# Predictions of a model fitted to DFT for materials that may not exist (not calculations)

Compound	Space group	Case	Method	Remark	Result
Pd₂VSe₃	P2₁/m	-	ML-r²SCAN+rVV10	-	estimated VBM–CBM gap 0.00 eV
monolayer WS2 on TiSe2	-	-	ML-r²SCAN+rVV10	-	unrelaxed work of adhesion 0.28 J/m²
LaFe₂Ge₂	I4/mmm	neutral iron vacancy defect, iron chemical potential at its upper limit	ML-r²SCAN	-	defect formation enthalpy ΔH_f 0.77 eV
amorphous As15Sb13Te72	-	-	ML-r²SCAN+rVV10	a learned potential made the glass	density 5.70 g cm⁻³
SbCo₃	Pm3̄m	-	ML-r²SCAN	without LO-TO splitting	highest optical phonon frequency at Γ 233 1/cm
P6₃/mcm Y₅Si₃ (101̄0) contact on Fm3̄m CdF₂ (110)	-	-	ML-r²SCAN+rVV10 with HSE06 band edges	this method failed a lab check	electron Schottky barrier 0.03 eV
Cu3Se2 on AlGaN2(000-1)	-	-	ML-r²SCAN with HSE06 band edges	this method failed a lab check	electron Schottky barrier 3.12 eV
W₂O₃(PO₄)₂	P2₁/c	-	ML-r²SCAN+U	-	rigidity modulus 40.5 GPa